Note: every value here is a machine-learned estimate of the named method's result; none was calculated or measured. Some random noise has been added.

Density functional theory with estimated r2SCAN puts the dopant segregation energy (best interface site relative to the semiconductor interior, negative if the interface is preferred) for substitutional B on the Ge site at the interface that Ge(001) forms with ScGe (CrB type) (remark: an idealized interface) at -0.8 eV.
Here the best-site segregation energy (interface minus semiconductor interior) for substitutional Be on the Si site at an interface site in the Mo2C (ζ-Fe2N type)/SiGe(001) stack (remark: an idealized interface) is given by estimated r2SCAN as -1.3 eV.
The minimum segregation energy (interface minus semiconductor interior, at the most favourable site) for an interface between HfRh3 and Si(111) containing an extra Na atom between lattice sites (remark: an idealized interface), according to estimated r2SCAN, is -1.91 eV.
At the estimated r2SCAN level, the interface segregation energy for Al at a site normally held by Si at the junction of CuTe and Si(001) (remark: an idealized interface) is -1.2 eV.
According to estimated r2SCAN, the segregation energy for an extra Pd atom between lattice sites at an interface site in the YSi (CrB type)/Ge(001) stack (remark: an idealized interface) equals -1.46 eV.
For reference, the estimated r2SCAN solute segregation energy (energy with the dopant at its preferred interface site less that with it in the semiconductor) for substitutional Bi at an interface site in the PdSi/SiGe(110) stack (remark: an idealized interface) is about -1.3 eV.
Going by estimated r2SCAN, the segregation energy per atom (most stable interface position minus a position inside the semiconductor) for the Pt2Ge (Fe2P type)/Si(111) interface with a single W interstitial (remark: an idealized interface) should be -1.9 eV.
For reference, the estimated r2SCAN segregation energy (dopant energy at the best interface site minus that inside the semiconductor) for a substitutional Te atom at the interface that Si(001) forms with Sn (white tin) (remark: an idealized interface) is -1.87 eV.
The estimated r2SCAN number for the bulk-to-interface segregation energy of Ga at a site normally held by Si at the boundary between SiGe(110) and a film of Yb (remark: an idealized interface) is -0.6 eV.
At the estimated r2SCAN level, the segregation energy per atom (most stable interface position minus a position inside the semiconductor) for Ti5Ge3 (Mn5Si3 type) on SiGe(110) with a substitutional Bi atom at the interface (remark: an idealized interface) is -0.9 eV.
